# Surrogate-model predictions for real and hypothetical materials

ML-r2SCAN+rVV10 predicts that C15H17Cl3O4 [P-1, No. 2] has an electron band mass of 10 mₑ.
ML-r2SCAN predicts that Sc2MoO6 [P2/c, No. 13] has an electron band mass of 4 mₑ.